ML-r2SCAN gives silicon magnesium yttrium oxide glass (Si0.44Mg0.29Y0.27O1.575) (remark: a learned potential made the glass) a predicted gap with tail states of 4.5 eV.

ML-r2SCAN+rVV10 predicts that a (100) slab of In2Se2S (Pbcn) has an ionization energy of 6.3 eV.